Predictions of a model fitted to DFT for real and hypothetical materials

| Compound | Space group | Theory | K0 [GPa] |
|---|---|---|---|
| Ru8Ir15Zn9 | P3m1, trigonal | ML-DFT-r2SCAN | 278 |
| RbNaSrPdSe4 | P23 | ML-DFT-r2SCAN | 28.9 |
| CrTiSnO6 | P312, trigonal | ML-DFT-r2SCAN | 222 |
| Ra2NbO3N | Cmcm, orthorhombic | ML-DFT-r2SCAN | 104 |
| Au16Si15Ge | Cm | ML-DFT-r2SCAN | 101 |
| Ge2Ir3Ni5 | Imm2 | ML-DFT-r2SCAN | 241 |
| Ag3ReI2Cl6 | P-1, triclinic | ML-DFT-r2SCAN | 16.2 |
| MnZn2Cu2HgO8 | Pm, monoclinic | ML-r2SCAN+rVV10 | 142 |
| BaAuInGe2 | I4mm, tetragonal | ML-DFT-r2SCAN | 61 |
| Nd10Cd3S22 | P6_3/mmc, hexagonal | ML-DFT-r2SCAN | 70 |
| La4Mg3Al6In2Fe8O | P4mm, tetragonal | ML-DFT-r2SCAN | 71 |
| V2GaSn | I4/mmm, tetragonal | ML-DFT-r2SCAN | 100 |
| WMo2N3 | P6_3/mcm, hexagonal | ML-DFT-r2SCAN | 363 |
| Ni2GaGe | P21 | ML-r2SCAN+rVV10 | 164 |
| AgScHf2N4 | Cmmm, orthorhombic | ML-DFT-r2SCAN | 208 |
| HgIn2SnAs4 | I-4, tetragonal | ML-r2SCAN+rVV10 | 59 |
| Sr2CuF6 | P-1, triclinic | ML-DFT-r2SCAN | 65 |
| KSbSeS | P2_1/m, monoclinic | ML-DFT-r2SCAN | 18.2 |
| LiYZrON2 | Imm2, orthorhombic | ML-DFT-r2SCAN | 149 |
| HfMnPd2Se2 | P-4m2, tetragonal | ML-DFT-r2SCAN | 94 |
| Ti5MnFeTc3Sn3 | P-3m1, trigonal | ML-DFT-r2SCAN | 155 |
| Ba8Sc2Pd5Pt5 | C2/m | ML-DFT-r2SCAN | 39.1 |
| Os3As2S4 | P21/c | ML-DFT-r2SCAN | 181 |
| Pr3In2Ge3 | Cmcm | ML-DFT-r2SCAN | 66 |
| Sr3LaTe8Au4 | I222 | ML-r2SCAN+rVV10 | 41.9 |
| Be3Ga8GeSi2B2P16 | P-4, tetragonal | ML-DFT-r2SCAN | 97 |
| YRhCoGe2 | I-4m2, tetragonal | ML-DFT-r2SCAN | 131 |
| Pd7AuGe2 | I4/mmm | ML-DFT-PBEsol | 175 |
| La3Rh8Ga | Pmm2, orthorhombic | ML-DFT-r2SCAN | 148 |
| Nb2Pt | P42/mnm | ML-DFT-r2SCAN | 230 |
| ZrMoOs2 | Fm-3m, cubic | ML-DFT-r2SCAN | 266 |
| LuAlTeO4F2 | P2_1/m, monoclinic | ML-DFT-r2SCAN | 110 |